Rough figures, taken from calculations and perturbed at random.

The approximate r²SCAN (Ansatz, unrelaxed) ΔΦ_Bn for the Se-doped a-Ti0.50Si0.50/Si contact (sample 1, dopant on Si site 2 in plane 3, with 4 Si neighbors) is -0.28 eV.
Property: valence-band edge of the first layer above that of the second layer; system: the Hg0.1875Cd0.75Mg0.0625Te/Hg0.6875Zn0.3125Te interface, (001) orientation, at the in-plane lattice constant of CdTe; approximate HSE06+SOC value: -0.36 eV.
Approximate HSE | Sn hopping between interstitial positions in ordered crystalline InGaZnO4 (P2/m, charge state +4) (remark: In r2SCAN a form with the displaced host atom further from the guest, or the host further rearranged, lies up to 0.9 eV below the lowest compact form) | migration energy (E_m) parallel to [0 1 0] | about 1.12 eV
Going by approximate r²SCAN, the ΔE relative to the closest pair (lowest found, q = 0, d = 4.33 Å) for the Al-F pair (Al_Ge–F_O) in tetragonal GeO2 should be about 0.27 eV.
Within approximate r²SCAN, the bulk-to-interface segregation energy ΔE_seg (Si0.5Ge0.5 bulk reference) for Sn in place of Ge or Si at the interface of Si0.5Ge0.5 on Ge(001) (1.55×10¹⁴ per cm²) (remark: the alloy is an ordered stand-in) comes to -0.04 eV.
Entry for Br hopping between interstitial positions in β-Si3N4 (P63/m, charge state -1): approximate r²SCAN migration energy (E_m) parallel to [0 0 1] = 0.4 eV.
Approximate HSE ΔE_seg (bulk Ge → interface) for substitutional Mg on Ge or Si sites at the Ge/Si0.25Ge0.75(001) interface (areal density 1.59 × 10¹⁴ cm⁻²) (remark: the alloy is an ordered stand-in): 0.06 eV.
In this work, the bulk-to-interface segregation energy ΔE_seg (GaAs bulk reference) for boron substituted for aluminum or gallium at the interface between Al0.25Ga0.75As and the GaAs(001) substrate (areal density 0.78 × 10¹⁴ cm⁻²) at the approximate r²SCAN level is about 0.00 eV.
The approximate r²SCAN+rVV10 functional places the work of separation (WoS) for trigonal Te(10-10) with a hexagonal Ti(10-10) overlayer (remark: this method failed a lab check: work of separation) at about 2.91 J/m².
For reference, the approximate r²SCAN (3+/2+) level relative to the valence band maximum for the As-F pair (As_Si–F_C) in 4H-SiC (remark: at or just beyond a band edge in HSE06) is about -0.5 eV.
For P21/m TaSe3(10-1) on R3m GeTe(11-20) (remark: this method failed a lab check: a barrier's change between two metals on one substrate), the n-type barrier height at the approximate r²SCAN+rVV10 with HSE06 band edges level of theory is about 0.22 eV.
